Rough figures, taken from calculations and perturbed at random

The complex formed by a N dopant on an O site and a C dopant on an O site (N_O–C_O) in alpha-Al2O3 was studied in approximate HSE06 (remark: the host may rearrange around C_O–N_O(+3)), where its binding energy (positive if they attract) (C_O(+3) + N_O(0) → C_O–N_O(+3)) equals 3.53 eV.
Diffusion of interstitial Ta in zircon-type ZrSiO4 (I4_1/amd, #141) (doubly positive, unpaired electrons: 1) was studied in approximate r²SCAN, where its migration barrier (along [0 0 1]) equals 0.13 eV.
Within approximate HSE06, the complex formed by a Sr dopant on a Hf site and a Sr dopant on a Hf site (Sr_Hf–Sr_Hf) in m-HfO2 is found to have a binding energy (positive if they attract) (Sr_Hf(-2) + Sr_Hf(-2) → Sr_Hf–Sr_Hf(-4)) of -0.52 eV.
Zr on Y's site next to interstitial H in cubic Y2O3 (Ia-3) was studied in approximate HSE06, where its transition level above valence band (-1/-2) equals 5.28 eV.
Within approximate HSE06, Si on B's site next to a vacancy of B in BN (F-43m) is found to have a binding energy (positive if they attract) (between neutral defects) of 5.11 eV.
Within approximate HSE06, N on O's site next to interstitial Li in beta-Ga2O3 (C2/m) is found to have a binding energy (positive if they attract) (N_O(-1) + Li_i(+1) → N_O–Li_i(0)) of 1.25 eV.
Within approximate HSE06, Hf on Al's site next to Y on Al's site in wurtzite AlN (P63mc) is found to have a transition level above valence band (+1/0) of 3.9 eV.
Within approximate HSE06, Mg on Zr's site next to Y on Zr's site in monoclinic ZrO2 (P21/c) is found to have a binding energy (positive if they attract) (Mg_Zr(0) + Y_Zr(-1) → Mg_Zr–Y_Zr(-1)) of 0.09 eV.
Within approximate HSE06, the complex formed by a Ga interstitial and a Sc dopant on a Ga site (Ga_i–Sc_Ga) in GaN (remark: Sc_Ga–Ga_i(+3) has rearranged away from the named sites; Sc_Ga–Ga_i(+1) has rearranged away from the named sites) is found to have a transition level above valence band (+3/+1) of 2.27 eV.
The complex formed by substitutional Bi and substitutional Bi (Bi_Ge–Bi_Ge) in Ge was studied in approximate HSE06, where its binding energy (positive if they attract) (Bi_Ge(+1) + Bi_Ge(+1) + 2 e⁻ → Bi_Ge–Bi_Ge(0)) equals 0.16 eV.
Within approximate HSE06, the complex formed by a vacancy on the O sublattice and an Al dopant on a Ti site (V_O–Al_Ti) in rutile TiO2 (P4_2/mnm, #136) (remark: sensitive to the host's soft mode) is found to have a binding energy (positive if they attract) (Fermi level at the host's own trapped hole's level) of 0.18 eV.
The complex formed by substitutional In and substitutional Al (In_Si–Al_Si) in Si was studied in approximate HSE06, where its binding energy (positive if they attract) (Fermi level at the valence band's top) equals 1.1 eV.
Within approximate HSE06, the complex formed by a Hf dopant on a Si site and a C dopant on an O site (Hf_Si–C_O) in α-quartz SiO2 (remark: C_O–Hf_Si(+1) may not be converged; the host may rearrange around C_O–Hf_Si(+1)) is found to have a transition level below conduction band (+1/0) of 4.58 eV.
The complex formed by a vacancy on the Si sublattice and a vacancy on the Si sublattice (V_Si–V_Si) in 4H-SiC was studied in approximate HSE06 (remark: v_Si–v_Si(0) can rearrange into a lower defect; v_Si can rearrange into a lower defect), where its binding energy (positive if they attract) (v_Si(0) + v_Si(0) → v_Si–v_Si(0)) equals 0.52 eV.
Within approximate HSE06, the complex formed by a vacancy on the W sublattice and a vacancy on the Se sublattice (V_W–V_Se) in 2H-WSe2 (remark: a lower state of v_Se–v_W(-1) may be missing) is found to have a binding energy (positive if they attract) (v_Se(0) + v_W(-1) → v_Se–v_W(-1)) of 2.16 eV.
Zn on Sn's site next to Zn on Sn's site in rutile SnO2 (P42/mnm) was studied in approximate HSE06 (remark: the host may rearrange around Zn_Sn–Zn_Sn(-1); the host may rearrange around Zn_Sn–Zn_Sn(-2)), where its transition level above valence band (-1/-2) equals 2.09 eV.
The complex formed by an O dopant on a P site and an O dopant on a P site (O_P–O_P) in GaP was studied in approximate HSE06 (remark: the host may rearrange around O_P–O_P(0)), where its transition level above valence band (0/-2) equals 1.99 eV.
Diffusion of interstitial Zn in ordered zinc-blende SiGe (F-43m, #216) (net charge 0) was studied in approximate HSE06, where its migration barrier (in all three dimensions) equals 1.13 eV.
Within approximate r²SCAN, diffusion of interstitial Pt in rhombohedral LaAlO3 (R-3c, #167) (net charge 0) is found to have a migration barrier (in all three dimensions) of 0.92 eV.